compound	method	remark	electron barrier from the first layer into the second [eV]
In0.5Al0.0625Ga0.4375As/In0.375Al0.625As0.4375Sb0.5625 heterojunction, (001) orientation, at the in-plane lattice constant of GaAs	ML-HSE06 with spin–orbit coupling	this method failed a lab check	0.44
In0.25Al0.75N/ZnO on ZnO(0001)	ML-HSE06 with spin–orbit coupling	this method failed a lab check	-0.51
Al0.8125Ga0.1875As/Cd0.625Mg0.375S heterojunction, (001) orientation, at the in-plane lattice constant of Zn0.625Cd0.375Se	ML-HSE06 with spin–orbit coupling	this method failed a lab check	-0.53
In0.5Ga0.5As0.9375Sb0.0625/Zn0.25Cd0.125Mg0.625Se heterojunction, (001) orientation, at the in-plane lattice constant of InP	ML-HSE06 with spin–orbit coupling	this method failed a lab check	0.76
Si0.03125Ge0.96875/Si0.4375Ge0.5625 heterojunction, (001) orientation, at the in-plane lattice constant of GaAs	ML-HSE06 with spin–orbit coupling	this method failed a lab check	-0.22
ZnS0.25Te0.75/In0.6875Al0.3125As0.1875Sb0.8125 heterojunction, (001) orientation, at the in-plane lattice constant of In0.625Al0.375As	ML-HSE06 with spin–orbit coupling	this method failed a lab check	-0.30
In0.9375Ga0.0625As/In0.125Ga0.875As0.875Sb0.125 on InAs(001)	ML-HSE06 with spin–orbit coupling	this method failed a lab check	0.16
In0.9375Ga0.0625As/Hg0.0625Cd0.9375S0.8125Se0.0625Te0.125 heterojunction, (001) orientation, at the in-plane lattice constant of InAs	ML-HSE06 with spin–orbit coupling	this method failed a lab check	0.36
In0.0625Al0.9375As/In0.8125Al0.1875As heterojunction, (110) orientation, at the in-plane lattice constant of InP	ML-HSE06 with spin–orbit coupling	this method failed a lab check	-0.61
Al0.4375Ga0.5625N/cadmium oxide heterojunction, (10−10) orientation, at the in-plane lattice constant of CdO	ML-HSE06 with spin–orbit coupling	this method failed a lab check	-1.21
In0.0625Al0.0625Ga0.875Sb/In0.3125Al0.6875P heterojunction, (001) orientation, at the in-plane lattice constant of InAs0.0625P0.9375	ML-HSE06 with spin–orbit coupling	this method failed a lab check	-0.33
In0.6875Al0.3125As0.5P0.5/gallium antimonide heterojunction, (001) orientation, at the in-plane lattice constant of Al0.4375Ga0.5625Sb	ML-HSE06 with spin–orbit coupling	this method failed a lab check	0.32